# Properties predicted by machine learning for real and hypothetical materials (not simulated directly)

We ran ML-r2SCAN on Hf₃Be on an a-ZrO₂ substrate, with 7 O/nm² at the interface (remark: a learned potential made the glass) and found that its rigid work of separation is 3.44 J/m^2.

When Cd5Te3Se2 (I-4m2) is calculated with ML-HSE06, the predicted band-gap energy is 1.36 eV.

When the Hg₀.₄₃₇₅Zn₀.₂₅Cd₀.₃₁₂₅Te/Cd₀.₇₅Mg₀.₂₅Se₀.₀₆₂₅Te₀.₉₃₇₅ heterojunction on a (001) Hg₀.₆₈₇₅Zn₀.₃₁₂₅Te substrate is calculated with ML-HSE06 with spin–orbit coupling (remark: this method failed a lab check), the conduction band step from Hg₀.₄₃₇₅Zn₀.₂₅Cd₀.₃₁₂₅Te to Cd₀.₇₅Mg₀.₂₅Se₀.₀₆₂₅Te₀.₉₃₇₅ is 0.60 eV.

We ran ML-r2SCAN+U and HSE06 on TlFeI3 (C2/c) and found that its total (electronic + ionic) dielectric constant is 13.1.

We ran ML-r2SCAN on LiGa4GeO8 (F-43m) and found that its shear modulus is 63 GPa.

We ran ML-r2SCAN on a (112)-oriented surface of Li₂Si (lithium silicide) (I4/mcm, No. 140) and found that its surface formation energy is 0.59 J/m^2.

When Co7Pt6 (R-3m) is calculated with ML-r2SCAN (remark: without LO-TO splitting), the top zone-centre optical mode is 272 cm-1.

When the In₀.₇₅Al₀.₂₅As₀.₈₁₂₅P₀.₁₈₇₅/In₀.₈₇₅Al₀.₁₂₅As₀.₄₃₇₅P₀.₅₆₂₅ heterojunction on a (001) InP substrate is calculated with ML-HSE06 with spin–orbit coupling (remark: this method failed a lab check), the valence band step from In₀.₈₇₅Al₀.₁₂₅As₀.₄₃₇₅P₀.₅₆₂₅ to In₀.₇₅Al₀.₂₅As₀.₈₁₂₅P₀.₁₈₇₅ is 0.11 eV.

When Ca₂SiS₄(100) (Pnma, No. 62) (from the bulk band edges) is calculated with ML-r2SCAN, the ionization potential (IP) is 6.70 eV.

When melt-quenched amorphous Ti₀.₇₆W₀.₂₄O₂.₂₄ is calculated with ML-r2SCAN (remark: a learned potential made the glass), the ε(0) is 23.7.

We ran ML-r2SCAN+rVV10 on melt-quenched amorphous Al₀.₅La₀.₂₇Si₀.₂₃O₁.₆₁₅ (remark: a learned potential made the glass) and found that its energy of formation is -3.34 eV atom⁻¹.

When a neutral missing B atom in SrB₂O(OH)₆·2H₂O (P-1, No. 2) (μ_B at the B-rich limit) is calculated with ML-r2SCAN+rVV10, the formation energy is 8.69 eV.